| compound | space group | system | theory | remark | result |
|---|---|---|---|---|---|
| BaWTeO5F2 | P21/c | interstitial H | ML-r2SCAN with HSE06 band edges | further charges may be stable | (+/0) defect level below the bottom of the conduction band 1.26 eV |
| monoclinic Bi3Ni12Ca4Ba2P9 | Cm, no. 8 | - | ML-DFT (r2SCAN) | - | ρ_0λ product 21.7 ×10⁻¹⁶ Ω m² |
| ScIrPtAl | Pmmm | - | ML-DFT (r2SCAN) | - | formation energy E_f calculated with spin–orbit coupling (SOC) -1.08 eV atom⁻¹ |
| Ge2VO6 | C2/c | - | ML-r2SCAN+U and HSE06 | - | strongest infrared line wavenumber 674 cm⁻¹ |